Within ML-r2SCAN meta-GGA, TiBa4N4 in #137 is found to have a r2SCAN band gap before spin-orbit correction of 0.95 eV.
Na6O2Se in P31m was studied in ML-r2SCAN meta-GGA, where its r2SCAN band gap before spin-orbit correction equals 1.91 eV.
Within ML-r2SCAN meta-GGA, magnesium germanium nitride (MgGeN2) in #33 is found to have a r2SCAN band gap before spin-orbit correction of 3.36 eV.
CrLiNa2H6 in #225 was studied in ML-r2SCAN meta-GGA, where its r2SCAN band gap before spin-orbit correction equals 3.28 eV.
Within ML-r2SCAN meta-GGA, AcF2Br in Cmcm is found to have a r2SCAN band gap before spin-orbit correction of 5.68 eV.
B20H14Cl2O2 in #2 was studied in ML-r2SCAN meta-GGA, where its r2SCAN band gap before spin-orbit correction equals 4.14 eV.
Within ML-r2SCAN meta-GGA, C4H5N3S5 in #2 is found to have a r2SCAN band gap before spin-orbit correction of 2.04 eV.
PaCs2F7 in #15 was studied in ML-r2SCAN meta-GGA, where its r2SCAN band gap before spin-orbit correction equals 4.55 eV.
Within ML-r2SCAN meta-GGA, ScSeH6 in R-3m is found to have a r2SCAN band gap before spin-orbit correction of 0.58 eV.
Al2Nb6MgCs3O20 in #176 was studied in ML-r2SCAN meta-GGA, where its r2SCAN band gap before spin-orbit correction equals 0.40 eV.
Si8H18N2CoO2 in #7 was studied in ML-r2SCAN meta-GGA, where its r2SCAN band gap before spin-orbit correction equals 1.40 eV.
HgGa6Te2Se8 in #9 was studied in ML-r2SCAN meta-GGA, where its r2SCAN band gap before spin-orbit correction equals 1.28 eV.